# A fitted model's guesses for real and hypothetical materials (not first-principles results)

ML-r2SCAN+SOC run on Sr2Si2Se5 [P21/c] finished: energy separation of the spin-split conduction bands = 0 meV
ML-r2SCAN, against HSE06's band edges run on BaO2 [I4/mmm], potassium substituting for barium finished: energy separation between the deepest defect level and the nearest band edge = 1.2 eV
ML-r2SCAN shifted to the HSE06 gap run on La4Sn3O12 [P1] finished: absorption threshold for vertical transitions at α = 10 μm⁻¹ = 5.2 eV
ML-r²SCAN run on HfGa3NiAg12Pd4Pt3 [P4/mmm] finished: real relative permittivity (n² − k²) at 633 nm = -8
ML-r²SCAN run on Cu2HgAsSeS3 [R-3] finished: widest phononic band gap = 39 cm^-1
ML-r²SCAN run on MgInGaO4 [Cmcm] finished: lattice vibrational free energy at 600 K = -39 meV/atom
ML-r2SCAN+rVV10 run on La2Pd11Ga3Th4O10 [I4/mmm] finished: volume = 15 Å³/atom
ML-r2SCAN+U run on MnSnO4 [I-4m2] finished: hole effective mass along c = 2.5 mₑ